Estimates, from a fitted model

For each compound: ML-estimated highest Γ-point phonon frequency [cm⁻¹]; ML-estimated atomic volume [Å³]
ZnSiF6 = 747, 11.42
HgH2S2 = 2338, 18.24
CuWS4 (copper tungsten sulfide) = 478, 21.0
Mn2K2Se3O12 = 911, 14.80
Co2NiSe4 (cobalt nickel selenide) = 281, 16.38
Fe2MnCoO6 (iron manganese cobalt oxide) = 663, 9.99
K(NH3)Cl = 2629, 14.71
TlS3 (thallium sulfide) = 456, 25.1